Compound; Functional; Remark; Result
junction between NaTaO3 and PbTixGe1−xO3 (x = 0.5), coherently strained to (001)-oriented NaNbO3; an ML model of a dielectric-dependent hybrid + SOC; this method failed a lab check; CBO (PbTi0.5Ge0.5O3 relative to NaTaO3) 0.1 eV
junction between SrSnO3 and SrHfxGe1−xO3 (x = 0.25), coherently strained to (001)-oriented LaGaO3; an ML model of a dielectric-dependent hybrid + SOC; this method failed a lab check; CBO (SrHf0.25Ge0.75O3 relative to SrSnO3) 0.6 eV
junction between β-(AlxGa1−x)2O3 (x = 0.25) and β-Al1.25In0.25Ga0.5O3, coherently strained to (−201)-oriented β-AlGaO3; an ML model of a dielectric-dependent hybrid + SOC; this method failed a lab check; CBO (β-Al1.25In0.25Ga0.5O3 relative to β-Al0.5Ga1.5O3) 0.4 eV
AgNb0.5Sb0.5O3/Ba0.5Sr0.5Hf0.25Sn0.75O3 on LaScO3(001); an ML model of a dielectric-dependent hybrid + SOC; this method failed a lab check; CBO (Ba0.5Sr0.5Hf0.25Sn0.75O3 relative to AgNb0.5Sb0.5O3) 1.1 eV
junction between β-AlInxGa1−xO3 (x = 0.25) and β-Al0.25In0.5Ga1.25O3, coherently strained to (010)-oriented β-Ga2O3; an ML model of a dielectric-dependent hybrid + SOC; this method failed a lab check; CBO (β-Al0.25In0.5Ga1.25O3 relative to β-AlIn0.25Ga0.75O3) -0.9 eV
BiScO3/KNbO3 on BaTiO3(001); an ML model of a dielectric-dependent hybrid + SOC; this method failed a lab check; CBO (KNbO3 relative to BiScO3) -1.3 eV
junction between SrZrxHf1−xO3 (x = 0.25) and CaSnO3, coherently strained to (001)-oriented BaSn0.5Ge0.5O3; an ML model of a dielectric-dependent hybrid + SOC; this method failed a lab check; CBO (CaSnO3 relative to SrZr0.25Hf0.75O3) -1.7 eV
junction between β-(InxGa1−x)2O3 (x = 0.125) and β-(AlxGa1−x)2O3 (x = 0.375), coherently strained to (010)-oriented β-Al0.75In0.25GaO3; an ML model of a dielectric-dependent hybrid + SOC; this method failed a lab check; CBO (β-Al0.75Ga1.25O3 relative to β-In0.25Ga1.75O3) 1.0 eV
Na0.5Ag0.5SbO3/PbSnO3 on SrTiO3(001); an ML model of a dielectric-dependent hybrid + SOC; this method failed a lab check; CBO (PbSnO3 relative to Na0.5Ag0.5SbO3) 1.8 eV
junction between SrZrxTi1−xO3 (x = 0.5) and KNbO3, coherently strained to (001)-oriented PrScO3; an ML model of a dielectric-dependent hybrid + SOC; this method failed a lab check; CBO (KNbO3 relative to SrZr0.5Ti0.5O3) -1.4 eV
β-Al1.25In0.25Ga0.5O3/β-Al1.5In0.25Ga0.25O3 on β-Al2O3(001); an ML model of a dielectric-dependent hybrid + SOC; this method failed a lab check; CBO (β-Al1.5In0.25Ga0.25O3 relative to β-Al1.25In0.25Ga0.5O3) 0.2 eV
junction between β-AlInxGa1−xO3 (x = 0.5) and β-Al0.75In0.5Ga0.75O3, coherently strained to (001)-oriented β-AlGaO3; an ML model of a dielectric-dependent hybrid + SOC; this method failed a lab check; CBO (β-Al0.75In0.5Ga0.75O3 relative to β-AlIn0.5Ga0.5O3) -0.1 eV
junction between PbZrxTi1−xO3 (x = 0.75) and Ba0.5Ca0.5Zr0.25Hf0.75O3, coherently strained to (001)-oriented Sr0.5Pb0.5Hf0.75Ti0.25O3; an ML model of a dielectric-dependent hybrid + SOC; this method failed a lab check; CBO (Ba0.5Ca0.5Zr0.25Hf0.75O3 relative to PbZr0.75Ti0.25O3) 1.4 eV
junction between BiAlxSc1−xO3 (x = 0.25) and BaSnO3, coherently strained to (001)-oriented YInSe3; an ML model of a dielectric-dependent hybrid + SOC; this method failed a lab check; CBO (BaSnO3 relative to BiAl0.25Sc0.75O3) -1.3 eV
junction between β-Al0.5In0.25Ga1.25O3 and β-AlInxGa1−xO3 (x = 0.5), coherently strained to (001)-oriented β-Ga2O3; an ML model of a dielectric-dependent hybrid + SOC; this method failed a lab check; CBO (β-AlIn0.5Ga0.5O3 relative to β-Al0.5In0.25Ga1.25O3) -0.1 eV
junction between Ba0.5Ca0.5Zr0.25Sn0.75O3 and BaxSr1−xTiO3 (x = 0.5), coherently strained to (001)-oriented SrZrO3; an ML model of a dielectric-dependent hybrid + SOC; this method failed a lab check; CBO (Ba0.5Sr0.5TiO3 relative to Ba0.5Ca0.5Zr0.25Sn0.75O3) -0.9 eV
junction between KTaO3 and SrHfxSn1−xO3 (x = 0.75), coherently strained to (001)-oriented PbZr0.5Hf0.5O3; an ML model of a dielectric-dependent hybrid + SOC; this method failed a lab check; CBO (SrHf0.75Sn0.25O3 relative to KTaO3) 2.5 eV
junction between Ba0.5Ca0.5Hf0.25Sn0.75O3 and Sr0.5Pb0.5Zr0.5Hf0.5O3, coherently strained to (001)-oriented SrTiO3; an ML model of a dielectric-dependent hybrid + SOC; this method failed a lab check; CBO (Sr0.5Pb0.5Zr0.5Hf0.5O3 relative to Ba0.5Ca0.5Hf0.25Sn0.75O3) 0.2 eV
junction between BaxSr1−xHfO3 (x = 0.5) and AgTaO3, coherently strained to (001)-oriented LaScO3; an ML model of a dielectric-dependent hybrid + SOC; this method failed a lab check; CBO (AgTaO3 relative to Ba0.5Sr0.5HfO3) -1.8 eV
junction between β-(InxGa1−x)2O3 (x = 0.125) and β-AlInxGa1−xO3 (x = 0.5), coherently strained to (−201)-oriented β-Al0.25Ga1.75O3; an ML model of a dielectric-dependent hybrid + SOC; this method failed a lab check; CBO (β-AlIn0.5Ga0.5O3 relative to β-In0.25Ga1.75O3) 0.3 eV
junction between SrHfO3 and SrHfxTi1−xO3 (x = 0.5), coherently strained to (001)-oriented PbZr0.75Sn0.25O3; an ML model of a dielectric-dependent hybrid + SOC; this method failed a lab check; CBO (SrHf0.5Ti0.5O3 relative to SrHfO3) -1.5 eV
junction between SrZrxSn1−xO3 (x = 0.75) and BaxSr1−xHfO3 (x = 0.5), coherently strained to (001)-oriented Ba0.5Ca0.5TiO3; an ML model of a dielectric-dependent hybrid + SOC; this method failed a lab check; CBO (Ba0.5Sr0.5HfO3 relative to SrZr0.75Sn0.25O3) -0.3 eV
junction between LaAlO3 and BaTixGe1−xO3 (x = 0.5), coherently strained to (001)-oriented LaScO3; an ML model of a dielectric-dependent hybrid + SOC; this method failed a lab check; CBO (BaTi0.5Ge0.5O3 relative to LaAlO3) -1.0 eV
junction between Ba0.5Pb0.5Hf0.25Sn0.75O3 and Sr0.5Pb0.5Sn0.75Ti0.25O3, coherently strained to (001)-oriented KTaO3; an ML model of a dielectric-dependent hybrid + SOC; this method failed a lab check; CBO (Sr0.5Pb0.5Sn0.75Ti0.25O3 relative to Ba0.5Pb0.5Hf0.25Sn0.75O3) 0.3 eV
junction between PbZrO3 and LaScxIn1−xO3 (x = 0.75), coherently strained to (001)-oriented SrZrO3; an ML model of a dielectric-dependent hybrid + SOC; this method failed a lab check; CBO (LaSc0.75In0.25O3 relative to PbZrO3) 2.1 eV
junction between SrSnO3 and BaxSr1−xTiO3 (x = 0.5), coherently strained to (001)-oriented SrZr0.75Ti0.25O3; an ML model of a dielectric-dependent hybrid + SOC; this method failed a lab check; CBO (Ba0.5Sr0.5TiO3 relative to SrSnO3) -0.1 eV
YScO3/Ba0.5Sr0.5TiO3 on AgNbO3(001); an ML model of a dielectric-dependent hybrid + SOC; this method failed a lab check; CBO (Ba0.5Sr0.5TiO3 relative to YScO3) -3.2 eV
junction between β-AlInxGa1−xO3 (x = 0.5) and β-(AlxGa1−x)2O3 (x = 0.25), coherently strained to (010)-oriented β-Al0.5Ga1.5O3; an ML model of a dielectric-dependent hybrid + SOC; this method failed a lab check; CBO (β-Al0.5Ga1.5O3 relative to β-AlIn0.5Ga0.5O3) 0.5 eV
junction between PbHfxTi1−xO3 (x = 0.75) and PbZrxTi1−xO3 (x = 0.5), coherently strained to (001)-oriented YInO3; an ML model of a dielectric-dependent hybrid + SOC; this method failed a lab check; CBO (PbZr0.5Ti0.5O3 relative to PbHf0.75Ti0.25O3) 0.0 eV
BaHf0.75Ti0.25O3/LaSc0.25In0.75O3 on PbSnO3(001); an ML model of a dielectric-dependent hybrid + SOC; this method failed a lab check; CBO (LaSc0.25In0.75O3 relative to BaHf0.75Ti0.25O3) 1.3 eV
junction between β-Al0.25In0.25Ga1.5O3 and β-(InxGa1−x)2O3 (x = 0.125), coherently strained to (001)-oriented β-Al0.5Ga1.5O3; an ML model of a dielectric-dependent hybrid + SOC; this method failed a lab check; CBO (β-In0.25Ga1.75O3 relative to β-Al0.25In0.25Ga1.5O3) -0.2 eV
junction between SrxPb1−xSnO3 (x = 0.5) and PbTiO3, coherently strained to (001)-oriented K0.5Na0.5NbO3; an ML model of a dielectric-dependent hybrid + SOC; this method failed a lab check; CBO (PbTiO3 relative to Sr0.5Pb0.5SnO3) -0.5 eV